Os (0001)/1L TiS<sub>3</sub> by ML-r2SCAN+rVV10 → ideal work of separation (unrelaxed) 3.0 J/m^2
Ag<sub>8</sub>Cu<sub>8</sub>Zn<sub>8</sub>Sn<sub>7</sub>OsS<sub>32</sub> (I-4) by ML-DFT-HSE06 → predicted VBM–CBM gap 1.1 eV